In place of calculations or measurements, all entries below give a machine-learned model's estimate of what the named method would yield. Some random noise has been added.

What does ML-predicted r2SCAN meta-GGA give for the interfacial segregation energy (energy at the preferred interface site, taking the semiconductor interior as zero) of an interstitial nitrogen atom sitting between the Hf$_5$Si$_3$ film and the Ge(111) surface (remark: an idealized interface)? about -2.81 eV.
Note that the ML-predicted r2SCAN meta-GGA segregation energy for magnesium on the Si sublattice sitting between the Li film and the Si(001) surface (remark: an idealized interface) is about -2.7 eV.
The value we adopt for the ML-predicted HSE06 hybrid DFT capture energy (drop in energy on adding one neutral interstitial to the neutral cluster) of a vacancy decorated with three As on adjacent substitutional sites in diamond-cubic Ge (Fd-3m) after capturing one sulfur atom in an interstitial position is about 1.3 eV.
Modelling one scandium atom in an interstitial position at the Si(001) face beneath a layer of SnO$_2$ (remark: an idealized interface; a learned potential made the glass) with ML-predicted r2SCAN meta-GGA, one finds that the bulk-to-interface segregation energy is -5.09 eV.
According to ML-predicted HSE06 hybrid DFT, the pair binding energy (neutral defects, positive = bound) for the Cuᵢ–Naᵢ complex in hexagonal BN equals 0.94 eV.
Evaluating the segregation energy (final minus initial energy as the dopant leaves the semiconductor interior for the best interface site) for one chromium atom in an interstitial position in the interfacial region of Be/SiGe(001) (remark: an idealized interface) with ML-predicted r2SCAN meta-GGA gives -1.8 eV.
The segregation energy (final minus initial energy as the dopant leaves the semiconductor interior for the best interface site) obtained with ML-predicted r2SCAN meta-GGA for tellurium occupying one Si site at the interface between ZrIr$_3$ and Si(111) (remark: an idealized interface) is -2.04 eV.
Here the interfacial dopant segregation energy for the Mg_Ge substitutional defect at the boundary between Ge(001) and a film of VSi$_2$ (CrSi2 type) (remark: an idealized interface) is given by ML-predicted r2SCAN meta-GGA as -1.3 eV.
When the gold–hafnium complex (AuSi–HfGe) in zinc-blende SiGe (modeled as an ordered alloy) is treated with ML-predicted HSE06 hybrid DFT, the binding energy (positive if they attract) (between neutral defects) is about 0.8 eV.
The short answer is that the ML-predicted r2SCAN meta-GGA segregation energy per atom (most stable interface position minus a position inside the semiconductor) for the As_Si substitutional defect placed at the VGe$_2$-on-SiGe(110) interface (remark: an idealized interface) is -1.2 eV.
Applied to the Zr$_{0.8}$Sc$_{0.2}$O$_{1.9}$/Ge(001) heterointerface hosting tin at a site normally held by Ge (remark: an idealized interface; a learned potential made the glass), ML-predicted r2SCAN meta-GGA gives the bulk-to-interface segregation energy as -0.1 eV.
Modelling a single carbon atom replacing Ge at the boundary between Ge(110) and a film of HfSi$_2$ (C49) (remark: an idealized interface) with ML-predicted r2SCAN meta-GGA, one finds that the minimum segregation energy (interface minus semiconductor interior, at the most favourable site) is about -0.98 eV.
We consider one zinc atom in an interstitial position held at a complex of one vacancy and three Te on adjoining lattice sites in diamond-cubic Ge, for which the ML-predicted HSE06 hybrid DFT interstitial trapping energy (energy before capture minus energy after, neutral charge states throughout) is about 2.1 eV.
In ML-predicted r2SCAN meta-GGA, the work of separation (relaxed, with the impurity staying on whichever surface gives the lower energy) associated with the Ag(111)/pseudobrookite-type Ta$_3$N$_5$(011) boundary decorated with a sheet density of 1.2e15 boron atoms per cm² (remark: not checked against measurements) is about 1.0 J m⁻².
The E_bind (positive means attraction) for neutral defects for Ru in an interstitial position adjacent to a Pd-on-Ge substitution in rutile GeO2, according to ML-predicted HSE06 hybrid DFT, is 3.0 eV.
Question: For an interface holding boron at a coverage of 2.17 ML between K(110) and TaN(110) (rock salt type) (remark: this method has passed no lab check, and failed one on pairs that react), what is the relaxed work of separation (impurity left on the energetically preferred surface) in ML-predicted r2SCAN+rVV10? Answer: about 1.4 J m⁻².
Note on a vacancy of Y next to Sb on Y's site in cubic Y2O3 (Ia-3): Eb (positive = bound) for neutral pair from neutral constituents with ML-predicted HSE06 hybrid DFT is 5.80 eV.
System: the beryllium-on-Ge substitution at the boundary between Ge(001) and a film of ZrSi (remark: an idealized interface); functional: ML-predicted r2SCAN meta-GGA; interface segregation energy (lowest-energy interface site minus semiconductor bulk site): -0.9 eV.
